# ML estimates for known or invented materials (not first-principles results)

With ML-r2SCAN, we obtain for ClCaHf in P-43m an ε″ (interband, 1.25 eV) of 9.

Calculations on Hf4C2BiS in P-6m2 with ML-r²SCAN+rVV10 yield an ε″ (interband, 1.25 eV) of 29.